Estimates from a network trained on simulations for known or invented materials (not simulated directly):

- BaMgF<sub>4</sub>(010)/KI(110) heterostructure: ML-r2SCAN+rVV10 with HSE06 band edges valence-band offset (film minus the substrate) -4.03 eV
- AlGaN<sub>2</sub>(0001)/RhO<sub>2</sub> interface: ML-r²SCAN interfacial energy σ -3.46 J/m2